Throughout this document, values are a machine-learned model's estimates of what the named functional would produce, not calculations or measurements. Some random noise has been added.

The surrogate hybrid DFT (HSE06) prediction for the binding energy (positive if they attract) (between neutral defects) of the V_Zr–Se_O center in monoclinic ZrO2 is 5.8 eV.
The binding energy (positive if they attract) (between neutral defects) for a sulfur vacancy next to a nitrogen atom occupying a sulfur lattice site in zinc-blende ZnS (F-43m), according to surrogate hybrid DFT (HSE06), is 2.9 eV.
Method: surrogate hybrid DFT (HSE06); property: binding energy (> 0 is attractive) for neutral defects; structure: the antimony–nitrogen complex (Sb_{Zn}–N_{i}) in cubic zinc(II) selenide; value: 2.5 eV.
This section concerns the Ga–Fe complex (Ga_Si–Fe_i) in zircon-type ZrSiO4, whose pair binding energy (neutral defects, positive if bound) in surrogate hybrid DFT (HSE06) is 5.4 eV.
The surrogate hybrid DFT (HSE06) number for the binding energy of the complex (positive if bound) for neutral defects of the (S_N + Ag_i) complex in aluminum nitride is 0.4 eV.
Evaluating the binding energy (positive if they attract) (between neutral defects) for the (Au_i–Ni_i) defect complex in 2H-MoS2 (P6_3/mmc) with surrogate hybrid DFT (HSE06) gives 0.71 eV.
For the neutral-state binding energy of a pair of adjacent defects in 1L-MoSe2 comprising Ta on the Mo sublattice and a single Cu atom replacing Mo, surrogate hybrid DFT (HSE06) yields about 0.87 eV.
The table lists the surrogate hybrid DFT (HSE06) binding energy (positive if they attract) (between neutral defects) for the complex formed by a cadmium atom occupying a gallium lattice site and a sodium interstitial in gallium(III) nitride as 3.6 eV.
If surrogate hybrid DFT (HSE06) is used for the zinc–aluminum complex (Zn_N–Al_i) in sinoite (Si2N2O), the resulting E_bind for neutral defects (energy released on pairing) is 3.2 eV.
The surrogate hybrid DFT (HSE06) E_bind (neutral defects, energy cost of separating the pair) for La on Al's site next to Ta on Al's site in theta-Al2O3 (C2/m) is -0.45 eV.
